Crystal	Symmetry	Method	Remark	Highest zone-center phonon [cm⁻¹]
triclinic C20H6F10N2	P-1, No. 2	ML-r2SCAN+rVV10	without LO-TO splitting	2828
Cs5FeO4	P21/c	ML-r2SCAN+U	without LO-TO splitting	583
trigonal CaZnS2	P3_121, No. 152	ML-r2SCAN	without LO-TO splitting	367
monoclinic Ti3SnO8	P2/m, No. 10	ML-HSE06	without LO-TO splitting	824
Cr3MoSe8	Pm	ML-r2SCAN+rVV10	without LO-TO splitting	345
orthorhombic NiBiO2Cl	Cmcm, No. 63	ML-r2SCAN	without LO-TO splitting	582
LiPtRhO4	P4122	ML-r2SCAN	without LO-TO splitting	633
Cs3Ba2US6	C2/m	ML-r2SCAN	without LO-TO splitting	278